Estimated by a model fitted to DFT

| formula | space group | case | theory | result |
|---|---|---|---|---|
| diamond cubic Si | Fd-3m | nearest-neighbour configuration of Pd at a site normally held by Si and a vacancy on the Si sublattice | ML-estimated HSE06 | binding energy (positive if they attract) (Pd_Si(-1) + v_Si(-1) → Pd_Si–v_Si(-2)) 3.11 eV |
| zinc-blende CdTe | - | complex of the Te vacancy and the Mg_Cd substitutional defect at nearest-neighbour separation | surrogate HSE06 | binding energy for Mg_Cd(0) + v_Te(+2) → Mg_Cd–v_Te(+2) 0.05 eV |
| beta-Si3N4 | - | Fe in place of one Si atom next to Sc replacing a Si atom | ML-HSE06 | Fermi-level-dependent binding energy at mid-gap -0.5 eV |
| beta-Ga2O3 | C2/m | complex of C replacing a Ga atom and Fe at a Ga site | ML-HSE06 | fixed-charge binding energy for C_Ga(+1) + Fe_Ga(0) → C_Ga–Fe_Ga(+1) 0.13 eV |
| monoclinic HfO2 | P21/c | substitutional Ti on the Hf site paired with As at a site normally held by O at nearest-neighbour distance | surrogate HSE06 | binding energy for all-neutral constituents 0.8 eV |
| 4H-SiC | P63mc | Be on Si's site next to vanadium (V, which isn't a vacancy) on Si's site | estimated hybrid DFT (HSE06) | E$_{bind}$ (energy cost of separating the pair) for neutral pair from neutral constituents 1.45 eV |
| Hf0.5Zr0.5O2 in hafnia's polar orthorhombic form, with Hf and Zr in alternate (001) planes | - | nearest-neighbour configuration of Na on the Zr sublattice and the Ge-on-Zr substitution | ML-HSE06 | binding energy of the -1 complex 0.87 eV |
| zinc-blende GaAs | F-43m | complex of the Na_Ga substitutional defect and one Cl atom in an interstitial position at nearest-neighbour separation | ML-estimated HSE06 | binding energy (positive if they attract) (Na_Ga(-2) + Cl_i(0) → Na_Ga–Cl_i(-2)) 0.6 eV |
| wurtzite AlN | P63mc | Fe substituting for Al as a nearest neighbour of substitutional La on the Al site | estimated HSE06 | complex binding energy with E_F at the conduction band's bottom 0.22 eV |
| corundum (Al2O3) | - | complex of Be occupying one Al site and substitutional Ge on the Al site at nearest-neighbour separation | ML-predicted HSE06 | pair binding energy (Be_Al(+1) + Ge_Al(+1) → Be_Al–Ge_Al(+2)) -0.12 eV |
| zinc-blende BAs | - | one Ca atom in place of a host B atom next to substitutional Si on the As site | ML-estimated HSE06 | binding energy of the pair in charge state +1 1.06 eV |
| wurtzite ZnO | P63mc | Ca on Zn's site next to Mg on Zn's site | estimated HSE06 | binding energy with the Fermi level at the valence band's top -0.02 eV |
| rutile TiO2 | P42/mnm | N occupying one O site with the Zr_Ti substitutional defect as its nearest neighbour | ML-predicted HSE06 | E_B (neutral) -0.16 eV |
| C | Fd-3m | single P atom replacing C as a nearest neighbour of a single Pd atom replacing C | estimated HSE06 | energy gain upon P_C(+1) + Pd_C(+1) → P_C–Pd_C(+2) -1.4 eV |
| α-quartz SiO2 | P3221 | nearest-neighbour configuration of a single Na atom replacing Si and Ge occupying one Si site | ML-predicted HSE06 | binding energy of the complex formed via Ge_Si(0) + Na_Si(-1) → Ge_Si–Na_Si(-1) 0.49 eV |
| α-SnO | P4/nmm | 1NN complex of an interstitial C atom with the Sc-on-Sn substitution | ML-predicted HSE06 | charge-conserving binding energy for Sc_Sn(-1) + C_i(+2) → Sc_Sn–C_i(+1) 1.11 eV |
| bulk 2H-WS2 | - | Ti_W substitution beside arsenic on the tungsten site | ML-HSE06 | neutral complex dissociation energy 0.1 eV |
| rock-salt MgO | - | Ba on Mg's site next to Be on Mg's site | estimated HSE06 | association energy for Ba_Mg(+1) + Be_Mg(+1) → Ba_Mg–Be_Mg(+2) 0.87 eV |
| rhombohedral LaAlO3 | - | Si-on-La substitution adjacent to Cu at an interstitial site | surrogate HSE06 | binding energy, neutral complex from neutral partners 2.77 eV |
| bixbyite Y2O3 | - | F on O's site next to Se on O's site | surrogate HSE06 | defect-pair binding energy for F_O(+1) + Se_O(0) → F_O–Se_O(+1) 0.25 eV |
| bixbyite In2O3 | - | single W atom replacing In and one Mo atom in place of a host In atom on neighbouring sites | estimated HSE06 | binding energy (positive if they attract) (Mo_In(+2) + W_In(+3) → Mo_In–W_In(+5)) -1.87 eV |
| zircon (ZrSiO4) | - | Cl atom at an interstitial site beside La replacing a Zr atom | ML-estimated HSE06 | pair binding energy (La_Zr(-1) + Cl_i(0) → La_Zr–Cl_i(-1)) 0.49 eV |
| crystalline InGaZnO4, with Ga and Zn ordered in rows | - | Fe-on-Ga substitution as a nearest neighbour of Re substituting for In | ML-HSE06 | binding energy associated with Fe_Ga(0) + Re_In(+4) → Fe_Ga–Re_In(+4) -0.18 eV |
| cubic BN | - | complex of Sb on the B site and Sc in place of one B atom | ML-predicted HSE06 | charge-conserving binding energy for Sb_B(-2) + Sc_B(0) → Sb_B–Sc_B(-2) 0.8 eV |
| alpha-quartz GeO2 | P3121 | La on the Ge site paired with Si in place of one Ge atom | ML-estimated HSE06 | binding energy (positive if they attract) (La_Ge(-1) + Si_Ge(0) → La_Ge–Si_Ge(-1)) 0.25 eV |
| fluorite CaF2 | - | Al substituting for Ca with the Zn_Ca substitutional defect as its nearest neighbour | ML-estimated HSE06 | binding energy for Al_Ca(-1) + Zn_Ca(-2) → Al_Ca–Zn_Ca(-3) 0.18 eV |
| 2H-WSe2 | - | nearest-neighbour configuration of the Cr interstitial and interstitial H | surrogate HSE06 | Fermi-level-dependent binding energy at mid-gap 0.21 eV |
| 2H-MoS2 | P63/mmc | Y replacing a Mo atom beside a Ti atom occupying a Mo site | surrogate HSE06 | binding energy associated with Ti_Mo(0) + Y_Mo(-1) → Ti_Mo–Y_Mo(-1) 0.39 eV |
| HfSiO4 | I41/amd | Sc on Hf's site next to interstitial F | ML-predicted HSE06 | binding energy evaluated at mid-gap -0.31 eV |
| hexagonal La2O3 | P-3m1 | complex of silicon at an oxygen site and an extra, interstitial hydrogen atom | ML-estimated HSE06 | defect-pair binding energy for Si_O(0) + H_i(-1) → Si_O–H_i(-1) 1.2 eV |
| cubic GaSb | - | complex of Li at a Ga site and Sc replacing a Ga atom | surrogate HSE06 | binding energy with the Fermi level at the valence band's top 0.11 eV |
| sinoite (Si2N2O) | - | complex of a vacancy on the silicon site and a K_i interstitial | ML-HSE06 | Fermi-level-dependent binding energy at the valence band's top 0.26 eV |